Estimated by a model fitted to DFT

Crystal  Theory  Remark  Result
Ir(001) on TaC(110) (rock salt structure)  ML-estimated r2SCAN+rVV10  this method has passed no lab check, and failed one on pairs that react  interface separation energy 5.8 J m-2
PaAs₂ (001) [P4/nmm] grown on CdS (110) [F4̄3m]  ML-estimated r2SCAN+rVV10  this method failed a lab check: work of separation  work of separation per unit area 1 J m-2
Pm-3m ErMg(110) on P63/mmc Be(10-10)  ML-estimated r2SCAN+rVV10  -  work of separation per unit area 2.6 J m-2
BN (0001) [P6₃/mmc] grown on BaMg₂As₂ (101̄1) [P3̄m1]  ML-estimated r2SCAN+rVV10  -  work of separation per unit area 0.3 J m-2
ScAl₃ (110) [Pm3̄m] grown on MnPt (110) [P4/mmm]  ML-estimated r2SCAN+rVV10  -  work of separation per unit area 3.3 J m-2
Mo (110) [Im3̄m] grown on V₃B₄ (001) [Immm]  ML-estimated r2SCAN+rVV10  -  work of separation per unit area 5.1 J m-2
Ga (100) [Cmce] grown on FeNi₃ (110) [Pm3̄m]  ML-estimated r2SCAN+rVV10  -  work of separation per unit area 3.6 J m-2
Nb₃Sn (111) [Pm3̄n] grown on Si₃N₄ (0001) [P6₃/m]  ML-estimated r2SCAN+rVV10  this method failed a lab check: work of separation  work of separation per unit area 3.7 J m-2